# Surrogate-model predictions for known or invented materials

Formula, Method, Remark, Interfacial work of separation [J/m²]
orthorhombic strontium hafnate (010)/monoclinic hafnium tritelluride (001) stack, ML-r2SCAN+rVV10, this method failed a lab check, 0.47
fcc copper(100)/pyrochlore lanthanum stannate (100) stack, ML-r2SCAN+rVV10, this method failed a lab check, 1.35
cubic barium selenide (100)/tetragonal copper gallium sulfide (103) stack, ML-r2SCAN+rVV10, this method failed a lab check, 0.61
monoclinic Pt₆Si₅(001)/fcc copper(110) stack, ML-r2SCAN+rVV10, this method failed a lab check, 3.34
tetragonal tantalum dioxide (100)/tetragonal silver indium sulfide (101) stack, ML-r2SCAN+rVV10, this method failed a lab check, 0.92
"bcc cesium(100)/orthorhombic strontium bismuth tantalate (100) stack, fit 2", ML-r2SCAN+rVV10, this method failed a lab check, 1.21
"fcc silver(100)/zinc-blende aluminum antimonide (100) stack, fit 2", ML-r2SCAN+rVV10, this method failed a lab check, 1.45
Mn5Si3-type Y₅Si₃(0001)/orthorhombic dicalcium silicate (100) stack, ML-r2SCAN+rVV10, this method failed a lab check, 1.59
"I4/mmm Bi2O2Se(103) on Pmmm KAuO2(011), fit 2", ML-r2SCAN+rVV10, this method failed a lab check, 0.63
B2 PrMg(100)/triclinic Te₃SeO₈(001) stack, ML-r2SCAN+rVV10, this method failed a lab check, 5.31
Cmcm BaPd(010) on Fm-3m ThP(100), ML-r2SCAN+rVV10, this method failed a lab check, 0.83
Fm-3m ThSe(100) on P-3m1 Cs2PtC2(10-10), ML-r2SCAN+rVV10, this method failed a lab check, 0.23